Compound	Method	Remark	Schottky barrier to the conduction band [eV]
GaN(0001)/HfB2 interface	ML-r2SCAN with HSE06 band edges	this method failed a lab check	1.59
TiIr on CdSe(10-10)	ML-r2SCAN with HSE06 band edges	this method failed a lab check	-0.13
H-terminated diamond(111)/YSn3 interface	ML-r2SCAN with HSE06 band edges	this method failed a lab check	4.59
GaN(10-10)/Ni2Si interface	ML-r2SCAN with HSE06 band edges	this method failed a lab check	0.95